# Values estimated by a neural network for possibly hypothetical materials (not calculations)

Compound  Space group  Functional  Shear elastic modulus [GPa]
Te2V5  I4/mmm, #139  ML-r2SCAN+rVV10  33.1
OScV  P4/nmm, #129  ML-r2SCAN  98
Al2MgO6Th  Pmn21, #31  ML-r2SCAN  122
Pd6BiSb  P4/mmm  ML-r2SCAN  30.9
Na2NbO3  C2/m, #12  ML-r2SCAN  64
MgSnZn  P63mc, #186  ML-r2SCAN  24.3
Co16Pd7Ti6  Fm-3m, #225  ML-r2SCAN  72
CoF8Sb2  C2/m, #12  ML-r2SCAN+U  14.8
Y3ScAgIrAu2  R-3m  ML-r2SCAN  31.0
Be16MoPt15  Fm-3m, #225  ML-PBEsol  99
Al2In2P3Sb  Pmn21, #31  ML-r2SCAN+rVV10  37.9
NaO2Pr  I41/amd, #141  ML-r2SCAN  46.4